These calculated values have been blurred a little, so none is exact

1. monoclinic HfO2, In_Hf-Ti_Hf pair: approximate HSE06 binding energy (positive if they attract) (In_Hf(0) + Ti_Hf(0) → In_Hf–Ti_Hf(0)) 0.14 eV